Surrogate-model predictions

With estimated HSE, we obtain for the (Na_Sn + In_Sn) complex in α-SnO a pairing energy for Fermi energy at the conduction band edge (> 0 is attractive) of -0.25 eV.
With ML-HSE, we obtain for Se on N's site next to interstitial K in wurtzite AlN (P63mc) a pairing energy for Se_N⁰ + K_i¹⁺ + e⁻ -> (Se_N–K_i)⁰ (> 0 is attractive) of 1.19 eV.
Calculations on Re on Ga's site next to Te on Sb's site in zinc-blende GaSb (F-43m) with estimated HSE yield a pairing energy for Re_Ga⁰ + Te_Sb¹⁺ -> (Re_Ga–Te_Sb)¹⁺ (> 0 is attractive) of 0.31 eV.
With surrogate HSE, we obtain for the (Ti_Hf + Mn_Hf) complex in monoclinic HfO2 a pairing energy for Mn_Hf²⁻ + Ti_Hf¹⁻ -> (Mn_Hf–Ti_Hf)³⁻ (> 0 is attractive) of -0.28 eV.
Calculations on the (Sn_Si + P_Si) complex in β-Si3N4 with surrogate HSE yield a pairing energy for P_Si³⁻ + Sn_Si²⁻ -> (P_Si–Sn_Si)⁵⁻ (> 0 is attractive) of -1.33 eV.
With estimated HSE, we obtain for the (Zr_Si + Ga_Si) complex in 4H-SiC a pairing energy for Ga_Si¹⁻ + Zr_Si⁰ -> (Ga_Si–Zr_Si)¹⁻ (> 0 is attractive) of 0.04 eV.
Calculations on the (S_O + Na_Mg) complex in MgO with ML-predicted HSE yield a pairing energy for Na_Mg¹⁻ + S_O⁰ -> (Na_Mg–S_O)¹⁻ (> 0 is attractive) of 0.05 eV.
Calculations on the (Nb_In + I_O) complex in InGaZnO4 (P2/m, no. 10) (ordered alloy) with ML-predicted HSE yield a pairing energy for Fermi energy at mid-gap (> 0 is attractive) of -0.64 eV.
With surrogate HSE, we obtain for the (Se_O + Al_Zr) complex in HfZrO4 (Pc, no. 7) (ordered alloy) a pairing energy for neutral defects (> 0 is attractive) of 1.9 eV.
With ML-HSE, we obtain for the (Cl_i + Au_Si) complex in Si a pairing energy for Au_Si¹⁺ + Cl_i¹⁺ -> (Au_Si–Cl_i)²⁺ (> 0 is attractive) of 0.67 eV.
Calculations on Ga on Si's site next to Sr on Ge's site in zinc-blende SiGe (F-43m) (an ordered alloy) with ML-HSE yield a pairing energy for Ga_Si¹⁻ + Sr_Ge¹⁻ -> (Ga_Si–Sr_Ge)²⁻ (> 0 is attractive) of -0.1 eV.
With estimated HSE, we obtain for the (Na_i + Be_C) complex in diamond (C) a pairing energy for Be_C⁰ + Na_i¹⁺ -> (Be_C–Na_i)¹⁺ (> 0 is attractive) of 1.81 eV.